Machine-learning estimates, not calculations

At the ML-predicted DFT-HSE06 level, In substituting for Hf complexed with In substituting for Hf (In(Hf)–In(Hf)) in o-hafnium oxide [Pca2₁] shows a binding energy (positive if they attract) (Fermi level at the host's own trapped hole's level) of 0.52 eV.
At the ML-predicted DFT-HSE06 level, Mg substituting for Ga complexed with Ti substituting for Ga (Mg(Ga)–Ti(Ga)) in zinc-blende gallium arsenide shows a binding energy (positive if they attract) (between neutral defects) of 1.02 eV.
At the ML-DFT-HSE06 level, Mg substituting for Zn complexed with Co in an interstitial position (Mg(Zn)–Coᵢ) in B4 zinc oxide shows a binding energy (positive if they attract) (Fermi level at mid-gap) of -0.02 eV.
According to ML-DFT-HSE06, substitutional Bi complexed with Co in an interstitial position (Bi(Si)–Coᵢ) in silicon-I has a binding energy (positive if they attract) (Bi_Si(+1) + Co_i(0) → Bi_Si–Co_i(+1)) of -0.03 eV.
According to ML-estimated DFT-HSE06, S substituting for C complexed with Sr substituting for Si (S(C)–Sr(Si)) in 4H-silicon carbide has a binding energy (positive if they attract) (S_C(+2) + Sr_Si(-1) → S_C–Sr_Si(+1)) of 1.8 eV.
At the estimated DFT-HSE06 level, interstitial F next to interstitial Li in diamond-cubic Ge [Fd-3m] shows a binding energy (positive if they attract) (Fermi level at the conduction band's bottom) of 0.55 eV.
At the ML-estimated DFT-HSE06 level, Be substituting for Mg complexed with a vacancy on the Mg sublattice (Be(Mg)–V(Mg)) in rock-salt magnesium oxide shows a binding energy (positive if they attract) (Be_Mg(0) + v_Mg(-1) → Be_Mg–v_Mg(-1)) of 0.83 eV.
At the ML-DFT-HSE06 level, F in an interstitial position complexed with an O self-interstitial (Fᵢ–Oᵢ) in low quartz (silica) shows a binding energy (positive if they attract) (F_i(-1) + O_i(-2) → F_i–O_i(-3)) of -1.01 eV.